Hf3Ta2Zn4Pd7W4 in Pmn21; ML-r2SCAN; elastic constant (C33): 309 GPa
VC7S2 in P3; ML-r2SCAN; vibrational free energy (600 K): 60 meV/atom
Al1 Cs3 O3 in C2/m, at 300 K; ML-r2SCAN; four phonon percent of heat carrying phonons scattering: 18.3
NbO (100) on YCu₅ (101̄0), fit 2; ML-r²SCAN+rVV10; contact potential: -0.61 eV
Y3Ni2Ga4 in C2/m; ML-r2SCAN; elastic constant (C12): 65 GPa
SrMnCu6O8 in Cmc21; ML-r2SCAN; largest atomic moment: 3.84 μB
BaAl₂O₄ (101̄0) on RuAl₂ (001); ML-r²SCAN+rVV10; interface dipole: -1.15 eV
Mn2 Rh3 Ti1 in P4/mmm; ML-r2SCAN; elastic constant (C13): 141 GPa
F5 Fe2 O2 Sc1 in P4₃22; ML-r²SCAN+U shifted to the HSE06 gap; birefringence at 589 nm: 0.071
Ca1 O8 Ti2 W1 in C2/m; ML-r2SCAN; hole Frohlich coupling: 3.8
Bi1 La3 O6 in R3̄; ML-r²SCAN+rVV10 and r²SCAN; strongest infrared line's intensity: 2655 km/mol
Co2 Mg1 Sc2 Sr1 in C2/m; ML-r2SCAN; permittivity at 633 nm (ε2): 17.2
As1 B2 C5 Li1 in Pnma; ML-SCAN; volume: 10.5 Å³/atom
K2 O8 S2 Sr1 in C2/c; ML-r²SCAN+rVV10; Young's modulus: 61 GPa
Ca1 Cd1 Te2 in P4̄m2; ML-r2SCAN; predicted least direct gap slope with log volume: -2.17 eV
Al1 F1 O1 in Pmmn, at 300 K; ML-r²SCAN+rVV10; median free path (heat carriers): 34.5 nm
Nb3 Ni4 Pd1 in P4/mmm; ML-r2SCAN; interband ε2 (2 eV): 27.0
Cu3 In8 Zr4 in P4̄m2; ML-r2SCAN; interband ε2 (1.5 eV): 22.1
Mo1 O6 Sc2 V1 in R3; ML-r²SCAN+U; highest longitudinal phonon frequency at gamma: 673 cm-1
Na₂PtO₂ (011) with a LiTa₃O₈ (110) overlayer; ML-r²SCAN+rVV10 with HSE06 band edges; conduction offset (film less substrate): -1.82 eV
niobium silicon magnesium oxide glass (Nb₀.₄₄Si₀.₃₈Mg₀.₁₈O₂.₀₄); ML-r²SCAN with HSE06's shift (remark: a learned potential made the glass; this method failed a lab check); refractive index at 633 nm: 1.831
delafossite AuAlO₂ in R3̄m; ML-r2SCAN; mean phonon frequency: 387 cm-1
K1 P3 S6 in P2/c; ML-r²SCAN+rVV10; predicted least direct gap slope with log volume: 0.88 eV
ZrNb4Pt2 in I41md; ML-r2SCAN; Young's modulus: 192 GPa
K2 O9 Pt4 in I4̄, at 300 K; ML-r2SCAN; four phonon percent of heat carrying phonons scattering: 6.0
Tl4SiS4 in Cc; ML-HSE06; predicted band gap with spin-orbit coupling: 2.26 eV
C10H10Cl2N2OSe in P-1; ML-r²SCAN+rVV10; distance to the next valence band: 0.054 eV
B1 Ba1 Cu1 Nd1 O5 in P4bm; ML-r²SCAN and HSE06; birefringence: 0.144
Ga1 Si2 Ti3 W3 in Cm; ML-r2SCAN (remark: probably metallic, and in good metals electrons carry most of the heat); minimum lattice thermal conductivity: 1.12 W/(m K)
CaZnCd3Co2 in P42/mnm; ML-r2SCAN; net moment: 0.001 μB/atom
Hg3 O2 S1 in Cc; ML-r²SCAN+rVV10 and r²SCAN; largest shear d: 37 pC/N
Ag3 La8 Mg3 Sr4 in P4/mmm; ML-r2SCAN; elastic constant (C66): 16.3 GPa